# Approximate values from a learned model for materials that may not exist (not simulated directly)

When a (0001) slab of V₂ZnC MAX phase is calculated with an ML model of the study of adsorption in HSE06 (starting from r2SCAN's structures), the adsorption energy of S by HSE06 is -3.55 eV. When the (100) surface of Au3InSb (Cmcm) is calculated with an ML model of the study of adsorption in HSE06 (starting from r2SCAN's structures), the adsorption energy of H by HSE06 is 0.11 eV. When a (110) slab of Pd₂Al₃ (I4/mmm, tetragonal) is calculated with ML-RPBE, the adsorption energy of H by RPBE is -0.01 eV. When a (201̄) slab of LaVOSe₂ (C2/m, monoclinic) is calculated with ML-RPBE, the adsorption energy of O by RPBE is 0.51 eV. We ran ML-r²SCAN on a (104) slab of Zr₂TaBi (P4/mmm, tetragonal) and found that its adsorption energy of CO by r2SCAN is -3.10 eV. When the (151) surface of AlTaO4 (Cmcm) is calculated with ML-r²SCAN, the adsorption energy of H2O by r2SCAN is -1.30 eV. When a (100) slab of ZrCuC (C2/m, monoclinic) is calculated with ML-RPBE, the adsorption energy of CO by RPBE is -1.20 eV. When a (011̄2) slab of boron bismuthide (R3̄m, rhombohedral) is calculated with ML-r²SCAN, the adsorption energy of NH3 by r2SCAN is -0.78 eV. When a (311̄) slab of yttrium dialuminide (P2₁/m, monoclinic) is calculated with ML-RPBE, the adsorption energy of COOH by RPBE is -1.50 eV. When a (103) slab of ZrFe₄Al₈ (I4/mmm, tetragonal) is calculated with ML-RPBE, the adsorption energy of N by RPBE is -1.14 eV. We ran ML-RPBE on a (112) slab of HgCd₂SrS₄ (P4̄m2, tetragonal) and found that its adsorption energy of N by RPBE is 2.30 eV. We ran an ML model of the study of adsorption in HSE06 (starting from r2SCAN's structures) on a (001) slab of BSc₂N₃ (P1̄, triclinic) and found that its adsorption energy of H by HSE06 is 0.13 eV. When the (102) surface of LaTa2Ru3 (P4/mmm) is calculated with an ML model of the study of adsorption in HSE06+D4 (starting from r2SCAN's structures), the adsorption energy of HCOO by HSE06+D4 is -3.67 eV. When a (100) slab of Zr₂TaRu₅Be₂ (P4/mbm, tetragonal) is calculated with an ML model of the study of adsorption in HSE06 (starting from r2SCAN's structures), the adsorption energy of N by HSE06 is -1.78 eV. When a (0001) slab of Sm₂Tc₃Pt (P6₃/mmc, hexagonal) is calculated with ML-RPBE, the adsorption energy of O by RPBE is -1.09 eV. We ran an ML model of the study of adsorption in HSE06+D4 (starting from r2SCAN's structures) on a (311) slab of Mg₅Al₅Zn₃Ga₂ (F4̄3m, cubic) and found that its adsorption energy of HCOO by HSE06+D4 is -3.06 eV. When the (20-1) surface of SrPd11Si (C2/m) is calculated with ML-RPBE, the adsorption energy of O by RPBE is 0.60 eV. When the (10-11) surface of Ni3S8 (R-3) is calculated with an ML model of the study of adsorption in HSE06 (starting from r2SCAN's structures), the adsorption energy of O by HSE06 is 1.75 eV. We ran ML-RPBE on a (112̄0) slab of Rb₂Ir₃O₈ (R3̄m, rhombohedral) and found that its adsorption energy of H by RPBE is -1.03 eV. We ran ML-RPBE on the (02-21) surface of Mg4Ag3Zn (R-3m) and found that its adsorption energy of CO by RPBE is -0.25 eV. When a (103) slab of ZrAuGe₂ (P4/mmm, tetragonal) is calculated with ML-r²SCAN, the adsorption energy of OH by r2SCAN is -1.09 eV. We ran ML-r²SCAN on the (01-12) surface of Pt2Ga2Ge (P-3m1) and found that its adsorption energy of OH by r2SCAN is -0.35 eV. When a (510) slab of Mn₂Fe (Cm, monoclinic) is calculated with ML-r²SCAN, the adsorption energy of F by r2SCAN is -1.48 eV. When the (301) surface of YPd2Au4 (I4/mmm) is calculated with ML-r²SCAN, the adsorption energy of H by r2SCAN is -0.33 eV. When a (001) slab of Hf₆Ta₆MnIr₃ (Cmmm, orthorhombic) is calculated with an ML model of the study of adsorption in HSE06+D4 (starting from r2SCAN's structures), the adsorption energy of H by HSE06+D4 is -1.36 eV. We ran ML-BEEF-vdW, on RPBE's structures on the (10-14) surface of FTiGeN (R3m) and found that its adsorption energy of H by BEEF-vdW is -0.16 eV. When a (001) slab of BaSrIn (Pnma, orthorhombic) is calculated with ML-RPBE, the adsorption energy of CO by RPBE is -0.84 eV. When a (010) slab of FeCo₅ (Cmmm, orthorhombic) is calculated with ML-RPBE, the adsorption energy of N by RPBE is -0.41 eV. When a (101̄1) slab of La₂MnAlSi₂ (P3̄m1, trigonal) is calculated with ML-RPBE, the adsorption energy of OH by RPBE is -1.56 eV. We ran ML-RPBE on a (101) slab of ordered Ti₀.₂₅Hf₀.₇₅Si (Pm, monoclinic) and found that its adsorption energy of O by RPBE is -1.65 eV. When a (100) slab of ZrCo₂Si₂ (I4/mmm, tetragonal) is calculated with ML-BEEF-vdW, on RPBE's structures, the adsorption energy of O by BEEF-vdW is -1.84 eV. When a (0001) slab of Zr₂In₂N (P3̄m1, trigonal) is calculated with ML-r²SCAN, the adsorption energy of H2O by r2SCAN is -0.35 eV.